* TiO<sub>2</sub> in C2/m, no. 12, H interstitial defect: ML-r2SCAN with HSE06 band edges (remark: further charges may be stable) E(+/0) - E<sub>VBM</sub> 3.92 eV
* La<sub>2</sub>Zn<sub>4</sub>AlRh<sub>3</sub> in C2/m, no. 12: ML-DFT-r2SCAN elastic shear modulus 23.6 GPa
* gallium nitride–a-La<sub>0.7</sub>Sn<sub>0.3</sub>O<sub>1.41</sub>N<sub>0.16</sub> interface: ML-r2SCAN with hybrid band edges (remark: a learned potential made the glass; this method failed a lab check) conduction band offset (CBO, La<sub>0.7</sub>Sn<sub>0.3</sub>O<sub>1.41</sub>N<sub>0.16</sub> relative to GaN) 0.64 eV
* amorphous Fe51B23Nb26: ML-DFT-r2SCAN (remark: a learned potential made the glass; the modulus is about 15% above a fully relaxed glass's) Young's modulus 172 GPa
* iridium (110)/single-layer germanium selenide junction: ML-r2SCAN+rVV10 with HSE06 band edges (remark: this method failed a lab check) Φ<sub>Bn</sub> 0.83 eV
* GaAs<sub>0.9375</sub>P<sub>0.0625</sub>/Al<sub>0.375</sub>Ga<sub>0.625</sub>P<sub>0.6875</sub>Sb<sub>0.3125</sub> heterojunction, (001) orientation, at the in-plane lattice constant of GaAs<sub>0.875</sub>Sb<sub>0.125</sub>: ML-HSE06 + spin-orbit coupling (remark: this method failed a lab check) valence-band offset (GaAs<sub>0.9375</sub>P<sub>0.0625</sub> minus Al<sub>0.375</sub>Ga<sub>0.625</sub>P<sub>0.6875</sub>Sb<sub>0.3125</sub>) 0.02 eV
* Rb<sub>8</sub>Hg<sub>11</sub>MnS<sub>16</sub> in C2, no. 5: ML-DFT-r2SCAN E<sub>form</sub> -0.75 eV atom⁻¹
* Be<sub>3</sub>Nb<sub>2</sub>Se<sub>8</sub> in Cmce, no. 64, Be_Nb + Nb_Be antisite pair, charge: 0: ML-DFT-r2SCAN antisite pair formation energy (nearby sites) 2.47 eV